Estimated by a model fitted to DFT

{"compound": "VTc(110) (Pm-3m)/Ba3SiO5(112) (I4/mcm) interface", "method": "ML-r2SCAN+rVV10", "remark": "this method failed a lab check: work of separation", "W_sep [J/m²]": 0.5}
{"compound": "Mo3Al2C(100) (P4132)/YB2(10-11) (P6/mmm) interface", "method": "ML-r2SCAN+rVV10", "W_sep [J/m²]": 4.14}
{"compound": "NdHg(100) (Pm-3m)/TiH2(101) (I4/mmm) interface", "method": "ML-r2SCAN+rVV10", "W_sep [J/m²]": 1.9}
{"compound": "I4/mcm Co2B(110) on Fm-3m LaSe(100)", "method": "ML-r2SCAN+rVV10", "W_sep [J/m²]": 2.45}
{"compound": "Cu(110) (Fm-3m)/YScO3(110) (Pnma) interface", "method": "ML-r2SCAN+rVV10", "remark": "this method failed a lab check: work of separation", "W_sep [J/m²]": 1.18}
{"compound": "YGa2(0001) (P6/mmm)/Al(100) (Fm-3m) interface", "method": "ML-r2SCAN+rVV10", "W_sep [J/m²]": 2.39}
{"compound": "P21/m Ta2Se3(10-1) on P213 PdGa(110)", "method": "ML-r2SCAN+rVV10", "W_sep [J/m²]": 1.02}
{"compound": "LaZn(110) (Pm-3m)/InGaAs2(100) (P-4m2) [zincblende (110)] interface", "method": "ML-r2SCAN+rVV10", "remark": "this method failed a lab check: work of separation", "W_sep [J/m²]": 1.84}